Calculated results with some random noise added

o-HfO2 (Pca21), complex of a magnesium atom occupying a hafnium site and a hydrogen atom at an interstitial site by approximate HSE06 -> energy of the -1/-3 transition below the conduction band bottom 1.68 eV